Machine-learning estimates, not calculations

Immm Sr2PdO3(001) on R-3c InF3(10-14) by ML-estimated r2SCAN+rVV10 => work of separation 1.33 J/m^2
Ta2GaC(0001) on GdGaO3(001) by ML-estimated r2SCAN+rVV10 (remark: this method failed a lab check: work of separation) => work of separation 2.91 J/m^2
hexagonal CdS(0001)A on CaAgAs(10-10) by ML-estimated r2SCAN+rVV10 => work of separation 1.25 J/m^2
Ta3AlC2(0001) on K2O(111) by ML-estimated r2SCAN+rVV10 (remark: this method failed a lab check: work of separation) => work of separation 0.86 J/m^2
LaSn3(110) on CaZrO3(100) by ML-estimated r2SCAN+rVV10 (remark: this method failed a lab check: work of separation) => work of separation 1.02 J/m^2
NbAs(101) on CrB(010) by ML-estimated r2SCAN+rVV10 => work of separation 3.84 J/m^2
Fe(110) on Nb2Se(001) by ML-estimated r2SCAN+rVV10 => work of separation 2.42 J/m^2
YSF(10-10) on PrOI(001) by ML-estimated r2SCAN+rVV10 => work of separation 0.18 J/m^2
Ni(111) on Ti2C(110) by ML-estimated r2SCAN+rVV10 => work of separation 3.68 J/m^2
Hf3Si2(110) on rhombohedral InSe(0001) by ML-estimated r2SCAN+rVV10 (remark: this method failed a lab check: work of separation) => work of separation 2.66 J/m^2
Pm-3m NbO(100) on P4/nmm CuMnAs(001) by ML-estimated r2SCAN+rVV10 => work of separation 3.26 J/m^2
Li(100) on Ti(0001) by ML-estimated r2SCAN+rVV10 => work of separation 1.82 J/m^2
LaYO3(100) on rhombohedral GeTe(11-20) by ML-estimated r2SCAN+rVV10 => work of separation 1.11 J/m^2
Al(100) on Er(0001) by ML-estimated r2SCAN+rVV10 => work of separation 2.73 J/m^2
Pb(111) on AlN(11−20) (wurtzite structure) by ML-estimated r2SCAN+rVV10 (remark: this method failed its lab check) => work of separation 0.68 J/m^2
cubic TaN(100) on K(110) by ML-estimated r2SCAN+rVV10 => work of separation 0.49 J/m^2
LiPd(10-10) on AgAlSe2(101) by ML-estimated r2SCAN+rVV10 (remark: this method failed a lab check: work of separation) => work of separation 1.66 J/m^2
SrSnO3(001) on RbCl(110) by ML-estimated r2SCAN+rVV10 => work of separation 0.56 J/m^2
Pm-3m ScPt(111) on Pmmn RuB2(100) by ML-estimated r2SCAN+rVV10 => work of separation 3.68 J/m^2
Co2FeGa(100) on Os(10-10) by ML-estimated r2SCAN+rVV10 => work of separation 5.45 J/m^2
ErMg(100) on Bi2GeTe4(0001) by ML-estimated r2SCAN+rVV10 (remark: this method failed a lab check: work of separation) => work of separation 2.42 J/m^2
Sb(0001) on TaC(110) (rock salt structure) by ML-estimated r2SCAN+rVV10 (remark: this method has passed no lab check, and failed one on pairs that react) => work of separation 1.49 J/m^2
Ge(110) on rhombohedral CuAlO2(01-12) by ML-estimated r2SCAN+rVV10 => work of separation 0.71 J/m^2
Na3OCl(100) on CdSnAs2(100) by ML-estimated r2SCAN+rVV10 => work of separation 0.58 J/m^2